Task: estimate the ML-r²SCAN and HSE06 result for BiY15O24 [C2].
Answer: longitudinal piezoelectric e constant maximised over direction 0.24 C/m²

Q: What does ML-r2SCAN give for MgAu2(SO4)4 [Fdd2]?
A: The longitudinal piezoelectric e constant maximised over direction is 0.12 C/m².

Task: estimate the ML-r2SCAN result for ScTa3O9 [Cc].
Answer: longitudinal piezoelectric e constant maximised over direction 2.16 C/m²

Task: estimate the ML-r²SCAN+U and HSE06 result for FeZrNbO6 [P4_2nm].
Answer: longitudinal piezoelectric e constant maximised over direction 0.41 C/m²

Q: What does ML-r²SCAN+rVV10 and r²SCAN give for Sr3As8Te3 [Pmn2_1]?
A: The longitudinal piezoelectric e constant maximised over direction is 0.30 C/m².

Q: What does ML-r²SCAN+rVV10 and r²SCAN give for Ga4SiS4 [Cc]?
A: The longitudinal piezoelectric e constant maximised over direction is 0.29 C/m².

Q: What does ML-r²SCAN+U and HSE06 give for OsOF3 [P2_12_12_1]?
A: The longitudinal piezoelectric e constant maximised over direction is 0.11 C/m².

Q: What does ML-r²SCAN+rVV10 and r²SCAN give for CsLiTlSb [R3m]?
A: The longitudinal piezoelectric e constant maximised over direction is 0.26 C/m².

Task: estimate the ML-r²SCAN+rVV10 and r²SCAN result for In4SnS4 [Cc].
Answer: longitudinal piezoelectric e constant maximised over direction 0.65 C/m²

Task: estimate the ML-r2SCAN result for WOS [P2_13].
Answer: longitudinal piezoelectric e constant maximised over direction 0.31 C/m²

Task: estimate the ML-r²SCAN+rVV10 and r²SCAN result for NbSF3 [P-421m].
Answer: longitudinal piezoelectric e constant maximised over direction 0.16 C/m²

Q: What does ML-r2SCAN give for RbYP4O12 [P2_1]?
A: The longitudinal piezoelectric e constant maximised over direction is 0.30 C/m².

Task: estimate the ML-r2SCAN result for Cu2GaAlSe2S2 [P1].
Answer: longitudinal piezoelectric e constant maximised over direction 0.10 C/m²

Q: What does ML-r²SCAN+rVV10 and r²SCAN give for S4Br2O15 [P1]?
A: The longitudinal piezoelectric e constant maximised over direction is 0.17 C/m².

Q: What does ML-r2SCAN give for NaLa3In2Se8 [Cmc2_1]?
A: The longitudinal piezoelectric e constant maximised over direction is 0.23 C/m².

Task: estimate the ML-r2SCAN result for BaSnB2Se6 [P1].
Answer: longitudinal piezoelectric e constant maximised over direction 0.62 C/m²

Task: estimate the ML-r²SCAN+rVV10 and r²SCAN result for AgInGeTe4 [I-4].
Answer: longitudinal piezoelectric e constant maximised over direction 0.17 C/m²

Task: estimate the ML-r²SCAN+rVV10 and r²SCAN result for Cd3TeS2 [Fdd2].
Answer: longitudinal piezoelectric e constant maximised over direction 0.29 C/m²

Q: What does ML-r²SCAN and HSE06 give for BaZr3Pb2O10 [Pm]?
A: The longitudinal piezoelectric e constant maximised over direction is 1.85 C/m².

Q: What does ML-r2SCAN give for bismuth phosphate [P3_121]?
A: The longitudinal piezoelectric e constant maximised over direction is 1.48 C/m².

Task: estimate the ML-r²SCAN+rVV10 and r²SCAN result for CaGeSe [P3m1].
Answer: longitudinal piezoelectric e constant maximised over direction 0.74 C/m²

Q: What does ML-r²SCAN+rVV10 and r²SCAN give for Ta3SI7 [P3m1]?
A: The longitudinal piezoelectric e constant maximised over direction is 0.31 C/m².

Q: What does ML-r²SCAN+rVV10 and r²SCAN give for BaAu2GeSe3S [P1]?
A: The longitudinal piezoelectric e constant maximised over direction is 0.20 C/m².

Task: estimate the ML-r²SCAN+U and HSE06 result for Bi2MgMnO6 [R3].
Answer: longitudinal piezoelectric e constant maximised over direction 4.16 C/m²